{"formula": "Ag5Cu2Fe4Zn5Y4", "sg": "R-3m, #166", "xc": "ML-r2SCAN", "estimated bandgap energy [eV]": 0.00}
{"formula": "amorphous Al81Si19 oxynitride with 50% N", "xc": "ML-r2SCAN+rVV10", "remark": "a learned potential made the glass", "Young's modulus [GPa]": 198}
{"formula": "Ba5Bi2S2", "sg": "Cmc21", "case": "(110) surface", "xc": "ML-r2SCAN+rVV10", "surface formation energy [J/m^2]": 0.56}
{"formula": "CrCo3As2P2O13", "sg": "P-1", "xc": "ML-r2SCAN+U", "ε_inf": 3.43}